Machine-learning estimates, not calculations

When a defect pair of Nb on the Hf site and Ta on the Hf site in HfSiO₄ (I4₁/amd, No. 141) is calculated with ML-predicted HSE06 (remark: shallow levels aren't counted), the transition level above valence band (0/-1) is 5.12 eV.

We ran ML-HSE06 on a defect pair of a substitutional Ag impurity and a substitutional Sb impurity in Si-I (remark: shallow levels aren't counted) and found that its transition level above valence band (+1/0) is 0.35 eV.

We ran ML-HSE06 on a defect pair of Al on the Zn site and Ca on the In site in InGaZnO₄ (P2/m, No. 10) (atomically ordered alloy) (remark: shallow levels aren't counted) and found that its transition level above valence band (+1/0) is 0.14 eV.

We ran estimated HSE06 on Re on Si's site next to Si on N's site in β-Si3N4 (P63/m) (remark: shallow levels aren't counted) and found that its transition level above valence band (-3/-4) is 5.72 eV.

We ran ML-estimated HSE06 on a defect pair of Te on the O site and a Hf-site vacancy in HfO₂ (Pca2₁, No. 29) (remark: shallow levels aren't counted) and found that its transition level above valence band (+4/+2) is 1.56 eV.

We ran estimated HSE06 on a defect pair of K on the In site and N on the O site in bixbyite In₂O₃ (Ia3̄, No. 206) (remark: shallow levels aren't counted) and found that its transition level above valence band (+2/+1) is 1.35 eV.

We ran ML-predicted HSE06 on a defect pair of F on the O site and In on the Al site in corundum (Al₂O₃) (remark: shallow levels aren't counted) and found that its transition level above valence band (-1/-3) is 7.68 eV.

We ran ML-predicted HSE06 on a defect pair of Ca on the Zn site and a Se-site vacancy in zinc-blende ZnSe (F4̄3m, No. 216) (remark: shallow levels aren't counted) and found that its transition level above valence band (+2/0) is 1.32 eV.

When a defect pair of Ga on the O site and Fe in an interstitial position in rutile (TiO₂) is calculated with ML-predicted HSE06 (remark: shallow levels aren't counted), the transition level above valence band (+7/+5) is 1.59 eV.

We ran surrogate HSE06 on a defect pair of Ag on the Cd site and Sn on the Cd site in zinc-blende CdTe (F4̄3m, No. 216) (remark: shallow levels aren't counted) and found that its transition level above valence band (+1/-1) is 1.18 eV.

We ran ML-estimated HSE06 on a defect pair of an O-site vacancy and C in an interstitial position in α-quartz SiO₂ (P3₂21, No. 154) (remark: shallow levels aren't counted) and found that its transition level above valence band (0/-1) is 5.53 eV.

We ran ML-predicted HSE06 on a defect pair of Ge on the Sn site and Mg on the Sn site in rutile SnO₂ (remark: shallow levels aren't counted) and found that its transition level above valence band (+2/+1) is 0.08 eV.

We ran surrogate HSE06 on O on N's site next to Sn on Al's site in wurtzite AlN (P63mc) (remark: shallow levels aren't counted) and found that its transition level above valence band (+2/0) is 3.08 eV.

When a defect pair of F on the N site and O in an interstitial position in wurtzite GaN (P6₃mc, No. 186) is calculated with ML-estimated HSE06 (remark: shallow levels aren't counted), the transition level above valence band (+2/0) is 0.79 eV.

When Ca on Zr's site next to Si on O's site in HfZrO4 (Pc) (an ordered alloy) is calculated with estimated HSE06 (remark: shallow levels aren't counted), the transition level above valence band (+2/0) is 3.18 eV.

When a defect pair of Mg on the W site and F in an interstitial position in 2H-WSe₂ is calculated with ML-estimated HSE06 (remark: shallow levels aren't counted), the transition level above valence band (-2/-3) is 1.18 eV.

When a defect pair of a substitutional Au impurity and a substitutional B impurity in diamond-cubic Ge is calculated with surrogate HSE06 (remark: shallow levels aren't counted), the transition level above valence band (-1/-2) is 0.49 eV.

When a defect pair of a Zn-site vacancy and Co in an interstitial position in zincite (ZnO) is calculated with ML-estimated HSE06 (remark: shallow levels aren't counted), the transition level above valence band (+2/+1) is 0.08 eV.

We ran estimated HSE06 on Cd on Ge's site next to F on O's site in α-quartz GeO2 (P3121) (remark: shallow levels aren't counted) and found that its transition level above valence band (0/-1) is 1.8 eV.

When Li on Zn's site next to a vacancy of Zn in zinc-blende ZnS (F-43m) is calculated with estimated HSE06 (remark: shallow levels aren't counted), the transition level above valence band (0/-1) is 0.5 eV.

When a defect pair of Ge on the Be site and Re on the Be site in wurtzite BeO is calculated with ML-HSE06 (remark: shallow levels aren't counted), the transition level above valence band (+4/+3) is 2.77 eV.

We ran ML-predicted HSE06 on Zn on La's site next to a vacancy of La in hexagonal La2O3 (P-3m1) (remark: shallow levels aren't counted) and found that its transition level above valence band (-1/-2) is 1.24 eV.

We ran surrogate HSE06 on Ti on B's site next to a vacancy of N in BN (F-43m) (remark: shallow levels aren't counted) and found that its transition level above valence band (-1/-2) is 5.33 eV.

When a defect pair of Al on the Zr site and Na on the Zr site in monoclinic ZrO₂ is calculated with ML-HSE06 (remark: shallow levels aren't counted), the transition level above valence band (-2/-4) is 2.17 eV.